Estimates, from a fitted model

Columns: ML-estimated E_g [eV]; ML-estimated volume per atom [Å³]; ML-estimated thermal conductivity λ [W m⁻¹ K⁻¹]; ML-estimated low-frequency dielectric constant; ML-estimated bulk modulus [gigapascals]
Ca₂YSbO₆: 4.2 13.1 3.4 16 148
Rh₁.₉₈Cr₀.₀₂S₃: 0.76 15.6 9 23 146
SrLaFe₂Ni₀.₆O₅.₄: 1.5 12.5 2.9 23 125
TbLiTe₂: 1.7 29 1.4 18 33.6
Bi₂Se₂O: 0.64 24 1.1 150 62
Sn2PdS4: 1.1 22 1.9 16 54
NiRh₂O₄: 1.8 10.8 7.5 10 190
Te0.39Mo0.61SeS: 1.2 24 2.1 13 30.4
P₂S₀.₃Se₂.₇: 2.3 25 1.5 9 17.4
K₂Zn₄.₉₅Cd₀.₀₅As₄: 1.1 22 1.7 16 39.6
TaK₂AgSe₄: 2.3 31 0.72 7.6 16.2
GdMn0.9Ni0.1PO: 0.74 16.1 3.2 19 94
Na₂Pb(HO)₆: 3.6 9.8 2.1 9 37.0
EuGe₆N₉: 2.5 12.8 12 13 151
Sr₂P₅.₈₈As₀.₁₂O₁₁: 5.4 14.8 2.5 6.6 39.7
CaDyGeO4: 5.0 14.0 3.6 11 118